Estimated by a model fitted to DFT

When substitutional Mg on the Ga site with the Zr_Ga substitutional defect as its nearest neighbour in wurtzite GaN [P63mc] is calculated with ML-estimated HSE06, the binding energy (positive if they attract) (between neutral defects) is 3.6 eV. When an extra, interstitial K atom beside a Ti_Zr substitution in monoclinic ZrO2 is calculated with ML-estimated HSE06, the pair binding energy (Ti_Zr(+1) + K_i(+1) → Ti_Zr–K_i(+2)) is 0.33 eV. When a F_i interstitial beside S on the O site in alpha-quartz SiO2 [P3221] is calculated with estimated HSE06, the binding energy associated with S_O(+1) + F_i(0) → S_O–F_i(+1) is 3.21 eV. We ran ML-estimated r2SCAN on the 0 state of As interstitial in ZnSe [F-43m] (zinc-blende) and found that its migration barrier is 0.52 eV. We ran estimated HSE06 on Te on C's site next to interstitial Be in 4H-SiC [P63mc] and found that its binding energy of the neutral pair is 0.66 eV. We ran estimated r2SCAN on vacancy-assisted Ge on N sites (with V_N) in WC-type TaN and found that its rate-limiting migration barrier is 5.21 eV. We ran ML-HSE06 on the N_i-Ni_i complex in silicon and found that its pair binding energy at total charge -1 is 0.86 eV. We ran estimated HSE06 on Sb on B's site next to interstitial Mn in h-BN (remark: shallow levels aren't counted) and found that its +4/+2 ionization level above the VBM is 0.86 eV. When a Ti_Al substitution paired with a W_Al substitution in α-Al2O3 is calculated with surrogate HSE06, the fixed-charge binding energy (q = +2) is -0.22 eV. We ran ML-estimated HSE06 on the 1NN complex of the Ce vacancy with a single B atom replacing Ce in fluorite CeO2 and found that its binding energy (positive if they attract) (B_Ce(-1) + v_Ce(-1) → B_Ce–v_Ce(-2)) is 0.96 eV. When a Na atom at an interstitial site beside a Mn_Al substitution in wurtzite AlN is calculated with ML-predicted HSE06, the binding energy of the neutral pair is 4.18 eV. We ran surrogate HSE06 on Ag on In's site next to P on In's site in cubic In2O3 and found that its Fermi-level-dependent binding energy at the conduction band's bottom is 1.78 eV. When the 1NN complex of the P-on-Zn substitution with interstitial Fe in zincite (ZnO) is calculated with ML-estimated HSE06 (remark: shallow levels aren't counted), the transition level for +4/+3 relative to the VBM is 0.99 eV. We ran ML-HSE06 on substitutional copper on the hafnium sublattice paired with a Si_Hf substitution in Hf0.5Zr0.5O2 in hafnia's polar orthorhombic form, with Hf and Zr in alternate (001) planes and found that its binding energy (positive if they attract) (Cu_Hf(-3) + Si_Hf(0) → Cu_Hf–Si_Hf(-3)) is 0.81 eV. We ran estimated HSE06 on a nearest-neighbor pair of a P_Se substitution and substitutional beryllium on the tungsten sublattice in bulk 2H-WSe2 and found that its binding energy (positive if they attract) (between neutral defects) is 0.75 eV. We ran ML-estimated HSE06 on Sn on Hf's site next to interstitial Co in monoclinic HfO2 [P21/c] (remark: shallow levels aren't counted) and found that its location of ε(-2/-3) above the valence band edge is 5.38 eV. When As on Si's site next to interstitial Cr in SiGe, ordered as zinc blende (the real alloy is random) is calculated with estimated HSE06, the pair binding energy (As_Si(+1) + Cr_i(+1) → As_Si–Cr_i(+2)) is -0.24 eV. When the first-neighbour pair formed by Pd substituting for C and one Co atom in an interstitial position in cubic diamond (C) is calculated with ML-HSE06, the binding energy of the -1 complex is 3.53 eV. When Sr on Ge's site next to interstitial H in rutile GeO2 is calculated with estimated HSE06, the charge-neutral pair binding energy is 3.74 eV. We ran ML-predicted HSE06 on Re on Sn's site next to interstitial C in litharge-type SnO (remark: shallow levels aren't counted) and found that its ε(+3/+1) measured down from the conduction band edge is 0.45 eV. When the K_Ti-V_O complex in tetragonal SrTiO3 is calculated with ML-estimated HSE06 (remark: shallow levels aren't counted), the E(+2/+1) − E_VBM is 0.82 eV. When vacancy-mediated Cd_Ga (V_Ga partner) carrying total charge -4 in β-Ga2O3 is calculated with estimated r2SCAN, the energy barrier for diffusion (excluding formation) is 2.04 eV. When the B_Ga substitutional defect in the first coordination shell of Sn substituting for Ga in InGaZnO4 [P2/m] (an ordered alloy) is calculated with surrogate HSE06, the stabilization energy of the pair in B_Ga(0) + Sn_Ga(+1) → B_Ga–Sn_Ga(+1) is 0.17 eV. When an oxygen vacancy beside strontium at a scandium site in cubic Sc2O3 [Ia-3] is calculated with ML-HSE06, the binding energy, neutral complex from neutral partners is 4.14 eV. We ran surrogate HSE06 on B occupying one Si site adjacent to a single Zn atom replacing Si in hafnon, HfSiO4 and found that its energy gain upon B_Si(-1) + Zn_Si(-2) → B_Si–Zn_Si(-3) is -0.5 eV. When Se_int in the -2 charge state in InP [F-43m] (zinc-blende) is calculated with ML-r2SCAN, the rate-limiting migration barrier is 1.13 eV. We ran surrogate HSE06 on the Cd_Mg-N_O pair in rock-salt MgO and found that its binding energy (positive if they attract) (Cd_Mg(+1) + N_O(+1) → Cd_Mg–N_O(+2)) is 0 eV. We ran estimated HSE06 on the nearest-neighbour pair of substitutional Sb on the Ga site and one Cr atom in an interstitial position in zinc-blende GaSb and found that its binding energy (positive if they attract) (Sb_Ga(+1) + Cr_i(+1) → Sb_Ga–Cr_i(+2)) is 0.3 eV. When Sn on Ge's site next to interstitial F in α-Ge is calculated with surrogate HSE06 (remark: shallow levels aren't counted), the location of ε(+1/-1) above the valence band edge is 0.12 eV. We ran ML-predicted HSE06 on Be on Ti's site next to a vacancy of Ti in rutile TiO2 [P42/mnm] (remark: shallow levels aren't counted) and found that its depth of the 0/-2 level below the CBM is 2.51 eV. When interstitial Si in the 0 charge state in YOF [R-3m] (rhombohedral) is calculated with estimated HSE06, the migration barrier is 1.29 eV. We ran ML-predicted HSE06 on the F_As-Ta_Ga pair in zinc-blende GaAs [F-43m] and found that its fixed-charge binding energy (q = -2) is 1.28 eV.